Estimates, from a fitted model

Columns: ML-estimated static relative permittivity; ML-estimated formation enthalpy [eV/atom]; ML-estimated band gap [electron volts]
MgAl₂Cu₆Se₃O₁₆ 9 -1.50 2.79
Li3Cr2SiAg3O11 9 -1.74 1.87
CuZrNb₂O₈ (copper zirconium niobium oxide) 29 -2.75 1.98
KLu₀.₇₅Er₀.₂₅O₂ (potassium lutetium erbium oxide) 13 -3.08 5.88
SrSnGeCO₆ 10 -2.10 4.07
EuGe₂P₂ 19 -0.65 0.92
Ca₄YTa₄B₃O₂₀ 29 -3.22 4.68
Na₃Nb₀.₀₂Sb₀.₉₈B₀.₀₅₉O₄.₀₈₉ 9 -1.94 3.76
BeAlGeO₄(OK) 6.8 -2.70 5.95
CaGa₂Hg₂Se₄S₂ 14 -0.85 2.16
CuCl₀.₉₉I₀.₀₁ 6.8 -0.71 3.30
La₂MnCo₀.₈₅Mg₀.₁₅O₆ (P2₁/c, #14) 19 -2.88 1.23
HoTiPO6 15 -3.27 3.64
BaGd₂PdS₅ (barium gadolinium palladium sulfide) 19 -1.94 1.47
Rb₂Pb₂Si₂O₇ 12 -2.33 4.22
CoH₅C₂ClO₄ 4.7 -0.89 3.81